In₂₄Al₇BiP₃₂ (space group P4̄3m, No. 215) | ML-r²SCAN | predicted band gap E_g 0.60 eV